Surrogate-model predictions

Q: What does ML-predicted r2SCAN+rVV10 give for a film of indium(110) [I4/mmm] on nickel monoboride (010) [Cmcm]?
A: The work of separation per unit area is 1.88 J m⁻².

Q: What does ML-predicted r2SCAN+rVV10 give for Pm-3n W(110) on Fd-3m Gd2Ti2O7(110) (remark: this method failed a lab check: work of separation)?
A: The work of separation per unit area is 1.99 J m⁻².

Q: What does ML-predicted r2SCAN+rVV10 give for P21/m Bi2In4S9(001) on Pbam Bi2Al4O9(010)?
A: The work of separation per unit area is 0.38 J m⁻².

Q: What does ML-predicted r2SCAN+rVV10 give for Im-3m W(110) on Fm-3m NbC(100)?
A: The work of separation per unit area is 3.99 J m⁻².

Task: estimate the ML-predicted r2SCAN+rVV10 result for Cu3Au(111) bonded to B-terminated scandium diboride (0001) (aluminium diboride structure) (remark: this method has passed no lab check, and failed one on pairs that react).
Answer: interface separation energy 3.83 J m⁻²

Task: estimate the ML-predicted r2SCAN+rVV10 result for thallium(0001) bonded to indium oxide (11−20) (corundum structure) (remark: this method failed a lab check: a work of adhesion's change between two substrates).
Answer: interface separation energy 0.79 J m⁻²

Task: estimate the ML-predicted r2SCAN+rVV10 result for a film of aluminum(111) [Fm-3m] on hafnium diboride (11-20) [P6/mmm].
Answer: work of separation per unit area 3.37 J m⁻²

Q: What does ML-predicted r2SCAN+rVV10 give for P-3m1 CaMg2Sb2(0001) on R-3m BaGeF6(11-20)?
A: The work of separation per unit area is 0.5 J m⁻².

Task: estimate the ML-predicted r2SCAN+rVV10 result for a film of TiGa3(001) [I4/mmm] on lead selenide (100) [Fm-3m] (remark: this method failed a lab check: work of separation).
Answer: work of separation per unit area 1.39 J m⁻²

Q: What does ML-predicted r2SCAN+rVV10 give for a film of YPt2(100) [Fd-3m] on LaMg2(100) [Fd-3m]?
A: The work of separation per unit area is 2.85 J m⁻².

Task: estimate the ML-predicted r2SCAN+rVV10 result for C2/m Ni3Sn4(100) on P-3m1 Tm2O2S(0001) (remark: this method failed a lab check: work of separation).
Answer: work of separation per unit area 1.35 J m⁻²

Task: estimate the ML-predicted r2SCAN+rVV10 result for a film of BaPd(111) [Cmcm] on Ru5Si3(100) [Pbam].
Answer: work of separation per unit area 2.51 J m⁻²